Rough figures, taken from calculations and perturbed at random

ZrHfO4 (#7), Ga_{Hf}-W_{Hf} pair, an ordered alloy
functional: approximate HSE06
remark: a level of Ga_Hf–W_Hf may be missing
Eb (energy released on pairing) for Ga_{Hf}^× + W_{Hf}^•• → (Ga_{Hf}-W_{Hf})^••: 0.79 eV

4H-SiC (P63mc), Mg on Si's site next to Sc on Si's site
functional: approximate HSE06
Eb (energy released on pairing) for Fermi energy at the valence band edge: -0.13 eV